Approximate values from a learned model for known or invented materials (not simulated directly).

ML-RPBE run on RuIr₃Mg₁₂(0001) surface (P6̄m2, No. 187) finished: E_ads(O) from RPBE = -1.12 eV
ML-DFT (r2SCAN) run on Sr₇Li₁₁Nb₄N₁₅ (P1̄, No. 2) finished: κL (avg., isotopically pure, 300 K, r2SCAN-BTE) = 2.16 W/m-K
ML-hybrid DFT (HSE06) run on CuGaTeS (Cc, No. 9) finished: electronic dielectric constant = 8.2
ML-DFT (r2SCAN) run on amorphous Ge18In7Te75 (remark: a learned potential made the glass) finished: static relative permittivity = 29.7